At the ML-r²SCAN with spin–orbit coupling level, PbMoTeO₆ (space group P3̄1c) shows a spin splitting Δ_CB of 0.0 meV.
At the ML-r²SCAN with spin–orbit coupling level, PbYCuS3 (space group Pnma) shows a spin splitting Δ_CB of 0.0 meV.
According to ML-r²SCAN with spin–orbit coupling, BaCa₂MoN₄ (space group Pmn2₁) has a spin splitting Δ_CB of 0.1 meV.
According to ML-r²SCAN with spin–orbit coupling, Sn₄SI₆ (space group C2/m) has a spin splitting Δ_CB of 0.0 meV.